Machine-learning estimates, not calculations

ML-hybrid DFT (HSE06) run on monoclinic HfO₂, (Ti_Hf–Cuᵢ) defect complex (remark: shallow levels aren't counted) finished: (0/−1) level relative to the valence band maximum = 4.95 eV
estimated hybrid DFT (HSE06) run on wurtzite AlN (P6₃mc), (Ca_Al–Sr_Al) defect complex (remark: shallow levels aren't counted) finished: (+2/+1) level relative to the valence band maximum = 0.28 eV
ML-hybrid DFT (HSE06) run on bixbyite In₂O₃, (Be_In–Fᵢ) defect complex (remark: shallow levels aren't counted) finished: (0/−1) level relative to the valence band maximum = 1.37 eV
ML-hybrid DFT (HSE06) run on cubic InP (F4̄3m), (Sr_In–Cᵢ) defect complex (remark: shallow levels aren't counted) finished: (+1/0) level relative to the valence band maximum = 0.83 eV
ML-estimated hybrid DFT (HSE06) run on α-Al₂O₃, (C_Al–Nᵢ) defect complex (remark: shallow levels aren't counted) finished: (0/−2) level relative to the valence band maximum = 5.2 eV
ML-estimated hybrid DFT (HSE06) run on zinc-blende GaP, (C_Ga–F_P) defect complex (remark: shallow levels aren't counted) finished: (0/−1) level relative to the valence band maximum = 1.6 eV
ML-predicted hybrid DFT (HSE06) run on hexagonal La2O3 (P-3m1), Mg on La's site next to Si on O's site (remark: shallow levels aren't counted) finished: (+1/−1) level relative to the valence band maximum = 3.22 eV
ML-estimated hybrid DFT (HSE06) run on diamond cubic Si (Fd-3m), Se on Si's site next to interstitial Cr (remark: shallow levels aren't counted) finished: (+1/0) level relative to the valence band maximum = 1.03 eV
ML-hybrid DFT (HSE06) run on 3C-SiC (F4̄3m), (Ti_C–Hᵢ) defect complex (remark: shallow levels aren't counted) finished: (+2/+1) level relative to the valence band maximum = 0.27 eV
ML-predicted hybrid DFT (HSE06) run on hafnium zirconium oxide HfZrO₄ (Pc), (Ga_Hf–Si_Zr) defect complex, long-range-ordered alloy (remark: shallow levels aren't counted) finished: (0/−1) level relative to the valence band maximum = 1.13 eV
surrogate hybrid DFT (HSE06) run on alpha-quartz SiO2 (P3221), Ag on Si's site next to Sn on Si's site (remark: shallow levels aren't counted) finished: (−1/−2) level relative to the valence band maximum = 3.42 eV
ML-predicted hybrid DFT (HSE06) run on c-BN, (Zr_B–Zr_B) defect complex (remark: shallow levels aren't counted) finished: (+1/0) level relative to the valence band maximum = 3.86 eV
surrogate hybrid DFT (HSE06) run on wurtzite GaN (P6₃mc), (P_N–Mnᵢ) defect complex (remark: shallow levels aren't counted) finished: (+3/+2) level relative to the valence band maximum = 0.76 eV
estimated hybrid DFT (HSE06) run on sphalerite ZnSe, (Feᵢ–Hᵢ) defect complex (remark: shallow levels aren't counted) finished: (+3/+2) level relative to the valence band maximum = 0.02 eV
estimated hybrid DFT (HSE06) run on monoclinic ZrO₂, (Cd_Zr–Nᵢ) defect complex (remark: shallow levels aren't counted) finished: (+3/+1) level relative to the valence band maximum = 0.67 eV
ML-estimated hybrid DFT (HSE06) run on cubic BAs (F-43m), Zr on B's site next to Zr on B's site (remark: shallow levels aren't counted) finished: (+1/0) level relative to the valence band maximum = 1.78 eV
ML-estimated hybrid DFT (HSE06) run on molybdenite (MoS₂) (P6₃/mmc), (F_S–Ge_Mo) defect complex (remark: shallow levels aren't counted) finished: (−1/−2) level relative to the valence band maximum = 1.42 eV
ML-predicted hybrid DFT (HSE06) run on indium gallium zinc oxide InGaZnO₄ (P2/m), (Ge_Zn–Hᵢ) defect complex, long-range-ordered alloy (remark: shallow levels aren't counted) finished: (+3/+1) level relative to the valence band maximum = 2.91 eV
surrogate hybrid DFT (HSE06) run on rutile SnO₂ (P4₂/mnm), (C_Sn–Y_Sn) defect complex (remark: shallow levels aren't counted) finished: (+1/0) level relative to the valence band maximum = 0.64 eV
estimated hybrid DFT (HSE06) run on C (Fd-3m), Sb on C's site next to interstitial C (remark: shallow levels aren't counted) finished: (+2/+1) level relative to the valence band maximum = 0.09 eV
surrogate hybrid DFT (HSE06) run on rhombohedral LaAlO3 (R-3c), Ag on La's site next to Fe on Al's site (remark: shallow levels aren't counted) finished: (0/−1) level relative to the valence band maximum = 0.96 eV
ML-hybrid DFT (HSE06) run on β-Si₃N₄, (B_Si–P_N) defect complex (remark: shallow levels aren't counted) finished: (+3/+2) level relative to the valence band maximum = 0.13 eV
ML-estimated hybrid DFT (HSE06) run on beta-Ga2O3 (C2/m), As on O's site next to interstitial Cu (remark: shallow levels aren't counted) finished: (+5/+4) level relative to the valence band maximum = 1.15 eV
ML-hybrid DFT (HSE06) run on bixbyite Y₂O₃, (B_Y–C_O) defect complex (remark: shallow levels aren't counted) finished: (+2/+1) level relative to the valence band maximum = 3.61 eV